Surrogate-model predictions

| Compound | System | Method | Eb (positive means attraction) for Nb_{Hf}′ + Na_{i}• -> (Nb_{Hf}-Na_{i})× [eV] |
|---|---|---|---|
| baddeleyite-type hafnium oxide | pair made of Nb substituting for Hf and Na at an interstitial site | ML-predicted HSE | 0.53 |